About these data: all values are estimated by a machine-learned model of the named method and are neither calculated nor measured. Some random noise has been added.

Note that the ML-predicted HSE06 Eb (positive means attraction) for neutral pair from neutral constituents for the Cr-Ru pair (Crᵢ–Ruᵢ) in 2H-molybdenum disulfide is 1.1 eV.
We consider a Na dopant on a Ca site next to a Se dopant on a F site in cubic calcium difluoride, for which the ML-predicted HSE06 binding energy (positive if they attract) (between neutral defects) is about 2.4 eV.
Result for the tin-oxygen pair (Sn_Zn–O_i) in B4 ZnO, ML-predicted HSE06 level, binding energy (positive if they attract) (between neutral defects): 2.49 eV.
[ML-predicted HSE06] The pairing energy (neutral defects, isolated defects minus complex) for the H(i)-Mn(i) complex in CuAu-type In0.5Ga0.5As (alloy with ordered site occupancy) is 2.0 eV.
